Calculated results with some random noise added

At the approximate HSE06 level, a Be$_{Ga}$-Mg$_{Ga}$ pair in β-Ga$_2$O$_3$ shows an association energy (Be$_{Ga}^{×}$ + Mg$_{Ga}^{×}$ -> (Be$_{Ga}$-Mg$_{Ga}$)$^{×}$, > 0 is attractive) of 0.39 eV. According to approximate HSE06, a Ta$_{Hf}$-Va$_{O}$ pair in ordered Hf$_{0.5}$Zr$_{0.5}$O$_2$ (space group Pc, #7) (an ordered alloy) has an association energy (Ta$_{Hf}^{•}$ + Va$_{O}^{×}$ -> (Ta$_{Hf}$-Va$_{O}$)$^{•}$, > 0 is attractive) of 0.3 eV.